HfMo2 (Fd-3m), (311) surface by ML-DFT (r2SCAN) -> DFT-r2SCAN adsorption energy of atomic hydrogen -1.11 eV
Ba4AcAsS4 (110) surface (I4/m, tetragonal) by ML-r2SCAN+rVV10 -> surface energy γ 0.60 J m-2
rubidium thallium chloride (Rb3TlCl4) (Pm-3m, cubic) by ML-r2SCAN+rVV10 -> estimated electronic band gap 3.59 eV
TiO2(110) (P42/mnm) covered by ZnPtF6(01-12) by ML-r2SCAN+rVV10 with HSE06 band edges -> VBM of ZnPtF6 relative to TiO2 -1.00 eV